Estimates only: a machine-learned model predicted what each named method would give, and no value below is a calculation or measurement. Some random noise has been added.

[estimated r2SCAN] The segregation energy (best interface site versus semiconductor bulk, negative values favour pile-up) for In on the Si sublattice sitting between the Ti2AlN (MAX phase) film and the Si (110) surface (remark: an idealized interface) is -1.71 eV.
We report the estimated r2SCAN minimum segregation energy (interface minus semiconductor interior, at the most favourable site) for an extra Hf atom between lattice sites where Tl (hcp) meets Ge (111) (remark: an idealized interface) as -1.9 eV.
Entry for the Ta_i defect located at the Si (110)/SrSi (relaxed from COD 1538529) boundary (remark: an idealized interface): estimated r2SCAN segregation energy per dopant atom = -1.35 eV.
For the bulk-to-interface transfer energy (dopant energy at the best interface site minus that in the semiconductor) for the Pt interstitial placed at the NiGe-on-Si (111) interface (remark: an idealized interface), the estimated r2SCAN value is -2.1 eV.
For the W interstitial located at the Ge (100)/Rh boundary (remark: an idealized interface), estimated r2SCAN gives the segregation energy per dopant atom as -3.49 eV.
Going by estimated r2SCAN, the interfacial segregation energy (energy at the preferred interface site, taking the semiconductor interior as zero) for In on a host lattice site located at the SiGe (110)/Fe3Si boundary (remark: an idealized interface) should be about -0.9 eV.
